Estimates, from a fitted model

Columns: ML-estimated band gap [eV]; ML-estimated linear thermal expansivity [10⁻⁶/K]; ML-estimated thermal conductivity [W/(cm K)]; ML-estimated bulk modulus K [GPa]
Ba0.06Sr5.94La14Al4O33 (P-1): 5.27 11.9 0.0172 120
Ba0.3Sr0.7Li2GeS4: 3.58 15.9 0.0170 44
LaMg3P3: 1.12 11.2 0.0338 59
Al2TeZnGe2S6 (P-42_1m, no. 113): 2.57 8.9 0.0124 38
Mn0.2Zn0.8SiN2: 3.93 3.8 0.105 200
Ga0.5Sb1.5Te0.15: 0.56 11.7 0.0170 42
Ni2.94Co0.06P2O8: 4.61 10.0 0.051 110
Ba4SnO6: 3.58 12.8 0.0127 80
SrGa2SnSe6: 2.04 11.4 0.0065 35
K2TiAg2S4: 2.29 22.1 0.0083 28
NdBSeS2: 2.42 12.9 0.0131 48
Sn0.33Zn0.67Se: 1.58 11.9 0.0137 36
Cu3NaPt2O6 (C2/c, no. 15): 0.88 10.3 0.0401 130
CoAlBiO4: 2.36 8.5 0.0241 90
Fe0.17Zr0.9Ti0.1S2: 0.63 11.2 0.0162 70
Na0.56Ag0.14NiO2 (P6_3/mmc, no. 194): 0.65 14.7 0.0382 110
Zn0.5712Cu0.1428Ga0.195S: 2.72 8.6 0.0331 79
Al1.85Ga0.15Se3: 3.04 9.9 0.0151 43
TlGa2AgO4: 2.81 8.6 0.0218 90
Cs6Ga2Mo3P10: 1.12 20.5 0.0193 26
EuCu2SnO4 (P3121): 1.72 9.0 0.0256 90
RbLaGeS4: 3.44 18.4 0.0105 24
KIn0.8Al0.2Te2: 1.80 26.9 0.0070 18
Eu2FeGe2S6O: 2.03 10.6 0.0133 50